Surrogate-model predictions

surrogate HSE06 run on wurtzite GaN, Mg on the Ga site complexed with Mo on the Ga site (Mg(Ga)–Mo(Ga)) finished: binding energy (positive if they attract) (Mg_Ga(-1) + Mo_Ga(0) → Mg_Ga–Mo_Ga(-1)) = 0.09 eV
ML-HSE06 run on 3C-SiC (#216), N on the C site complexed with Se on the Si site (N(C)–Se(Si)) finished: binding energy (positive if they attract) (between neutral defects) = 1.12 eV
ML-predicted HSE06 run on rutile SnO2 (#136), Cd on the Sn site complexed with Sr on the Sn site (Cd(Sn)–Sr(Sn)) finished: binding energy (positive if they attract) (between neutral defects) = 1.42 eV
ML-HSE06 run on monoclinic HfZrO4 (#7), Mg on the Hf site complexed with a Mn interstitial (Mg(Hf)–Mn(i)), chemically ordered alloy finished: binding energy (positive if they attract) (Mg_Hf(0) + Mn_i(+4) → Mg_Hf–Mn_i(+4)) = 2.67 eV
ML-predicted HSE06 run on wurtzite AlN, As on the N site complexed with P on the N site (As(N)–P(N)) finished: binding energy (positive if they attract) (Fermi level at the valence band's top) = -0.02 eV
estimated HSE06 run on β-Ga2O3 (#12), Cd on the Ga site complexed with Zr on the Ga site (Cd(Ga)–Zr(Ga)) finished: binding energy (positive if they attract) (Cd_Ga(0) + Zr_Ga(+1) → Cd_Ga–Zr_Ga(+1)) = 0.18 eV
ML-predicted HSE06 run on C (Fd-3m), Ga on C's site next to Mg on C's site (remark: shallow levels aren't counted) finished: transition level above valence band (0/-1) = 1.68 eV
estimated HSE06 run on α-quartz SiO2 (P3221), Cu on Si's site next to interstitial O (remark: shallow levels aren't counted) finished: transition level above valence band (+1/0) = 1.21 eV